## a-Al–Si–O–N (21.2 at.% Al, 18.1 at.% Si, 46.1 at.% O and 14.6 at.% N)
ML-r²SCAN results
remark: a learned potential made the glass
predicted Eg (with band tails): 3.56 eV

## Heusler CeCu2In (110)
ML-PBEsol results
electron work function: 3.29 eV

## amorphous Hf63Al28Ta9 oxide
ML-r²SCAN+rVV10 results
remark: a learned potential made the glass
density: 8.03 g/cc

## Zr3Co4Bi2Ag2 (101) (I-42m, No. 121), from the bulk band edges
ML-HSE06 results
ionization energy: 4.35 eV

## ordered Zr1.5Ti1.5Zn2Cu4 (R3, No. 146)
ML-r²SCAN results
bulk resistivity at room temperature: 88 uOhm cm

## Mg2Mn3AlPt18 (Pnma)
ML-r²SCAN results
heat of formation: -0.57 eV atom⁻¹

## Tl6Zn2InI13 (I4mm, No. 107)
ML-r²SCAN+rVV10 results
heat of formation: -0.65 eV atom⁻¹

## a-YSiC (atomic ratio Y:Si:C = 12:23:65, density 2.917 g/cm³)
ML-r²SCAN+rVV10 results
remark: a learned potential made the glass
formation energy E_f: 0.21 eV atom⁻¹

## a-GeSeS (atomic ratio Ge:Se:S = 15:60:25)
ML-r²SCAN+rVV10 results
remark: a learned potential made the glass
Young's modulus (Y): 11.5 GPa

## ordered Cd0.5Zn0.5S (P-4m2, No. 115), Al on the Cd site (Al_Cd)
ML-r²SCAN with HSE06 band edges results
remark: further charges may be stable
(+/0) CTL above the VBM: 2.51 eV

## Bi (R-3m, No. 166), dilute solid solution of scandium
ML-r²SCAN+rVV10 results
solution energy relative to the elemental solute: -0.10 eV

## P4mm PbTiO3(100) on C2/m Ga2O3(100), fit 2
ML-r²SCAN+rVV10 with HSE06 band edges results
hole barrier from the film into the substrate: 1.45 eV